Estimated by a model fitted to DFT

Within ML-HSE06, an extra Co atom between lattice sites as a nearest neighbour of the O vacancy in wurtzite ZnO is found to have a fixed-charge binding energy for v_O(+2) + Co_i(+2) → v_O–Co_i(+4) of -1.53 eV.
Within estimated HSE06, B on the Si sublattice in the first coordination shell of the As-on-Si substitution in low quartz (SiO2) is found to have a binding energy of the neutral pair of 3.99 eV.
The 1NN complex of substitutional I on the O site with a single O vacancy in fluorite CeO2 was studied in estimated HSE06 (remark: shallow levels aren't counted), where its ε(+1/-1) above the valence band maximum equals 3.33 eV.
The 1NN complex of the Al_Ti substitutional defect with the Mn interstitial in anatase TiO2 was studied in ML-HSE06, where its energy released by the reaction Al_Ti(-1) + Mn_i(+1) → Al_Ti–Mn_i(0) equals 0.42 eV.
Within ML-predicted HSE06, S in interstitial configuration with charge +1 in zinc-blende InP is found to have a migration enthalpy of 1.16 eV.
Migration of interstitial arsenic in LaAlO3 (R-3c) (rhombohedral, charge +3) was studied in surrogate HSE06, where its migration energy equals 2.03 eV.
Within estimated HSE06, magnesium substituting for carbon paired with palladium at a carbon site in diamond (remark: shallow levels aren't counted) is found to have a +1/0 charge-state transition energy above the VBM of 1.08 eV.
Interstitial vanadium diffusion in β-silicon nitride (P6_3/m) (q=0) was studied in ML-predicted r²SCAN, where its migration barrier equals 0.71 eV.
Vacancy-mediated Hf diffusion in GaSb (F-43m) (zinc-blende, on Ga's site, paired with a vacancy of Ga, charge 0) was studied in ML-predicted HSE06, where its kinetic barrier to long-range diffusion equals 1.91 eV.
The 1NN complex of the Na interstitial with a single O vacancy in rutile GeO2 was studied in ML-predicted HSE06, where its binding energy for E_F pinned at mid-gap equals -0.53 eV.
One F atom in an interstitial position immediately neighbouring an interstitial Cu atom in 4H-SiC was studied in ML-HSE06, where its binding energy at E_F = the valence band's top equals 0.08 eV.
C on Hf's site next to N on O's site in HfZrO4 (Pc) (an ordered alloy) was studied in surrogate HSE06, where its equilibrium binding energy at the host's own trapped hole's level equals 3.14 eV.
Within ML-estimated r2SCAN, Ge_i [+1] in bulk 2H-WS2 is found to have a migration barrier of 1.03 eV.
Substitutional selenium on the oxygen sublattice next to the oxygen vacancy in bixbyite In2O3 was studied in estimated HSE06, where its binding energy for all-neutral constituents equals 0.52 eV.
Within estimated HSE06, a complex of Cu at a Ti site and Si on the Ti site in tetragonal SrTiO3 (I4/mcm) is found to have an energy gain upon Cu_Ti(+1) + Si_Ti(0) → Cu_Ti–Si_Ti(+1) of 0.28 eV.
Vacancy-mediated Nb diffusion in TiSi2 (Fddd) (C54, on Si's site, paired with a vacancy of Si) was studied in ML-predicted r2SCAN, where its migration energy equals 1.63 eV.